Surrogate-model predictions

1. α-quartz silicon dioxide, oxygen-vacancy-assisted migration of oxygen-site tellurium, +2 charge state: surrogate hybrid DFT (HSE06) migration barrier 4.17 eV
2. diamond-cubic carbon, carbon-vacancy-assisted migration of carbon-site arsenic, neutral: ML-predicted DFT (r2SCAN) migration barrier 8.18 eV
3. WS2 (P63/mmc), Cr migration by the interstitial mechanism, bulk 2H, charge 0: ML-estimated DFT (r2SCAN) migration barrier 1.05 eV
4. polar orthorhombic hafnia, tungsten diffusing interstitially, +3 charge state: ML-DFT (r2SCAN) migration barrier 2.81 eV
5. MgO (Fm-3m), Ge migration by the vacancy mechanism, rock-salt, on Mg's site, paired with a vacancy of Mg, charge -2: estimated hybrid DFT (HSE06) migration barrier 2.22 eV
6. rutile stannic oxide, tin-vacancy-assisted migration of tin-site iron, -5 charge state: ML-estimated DFT (r2SCAN) migration barrier 2.03 eV
7. β-gallium(III) oxide, helium diffusing interstitially, +2 charge state: ML-DFT (r2SCAN) migration barrier 0.85 eV
8. GaP (F-43m), F migration by the interstitial mechanism, zinc-blende, charge +1: surrogate DFT (r2SCAN) migration barrier 1.52 eV